# Predictions of a model fitted to DFT for known or invented materials (not calculations)

According to ML-r2SCAN meta-GGA, amorphous SiO2/HfO2 with an oxide layer of 75% C and 25% Ta (remark: a learned potential made the glass; this method failed a lab check; the HfO2 is largely crystalline) has a ΔVT of -0.512 V. According to ML-r2SCAN meta-GGA, Mn2AlCoSn2Ru (P1) has a predicted bandgap energy of 0.00 eV. At the ML-RPBE level, the (10-11) surface of MgCd (P63/mmc) shows a work function φ of 3.69 eV. According to ML-r2SCAN+rVV10, Re(0001) on YAlO3(001) (orthorhombic perovskite structure) (remark: this method failed a lab check) has an interface separation energy of 1.70 J/m^2.